# Approximate values from a learned model (not calculations)

Calculations on Al-site Mg (Mg<sub>Al</sub>) in AlGa<sub>3</sub>As<sub>4</sub> (P-43m) (growth conditions giving the lowest defect formation energy) with ML-r²SCAN with HSE06 band edges (remark: further charges may be stable) yield a defect formation energy E^f for a mid-gap Fermi level of 0.33 eV.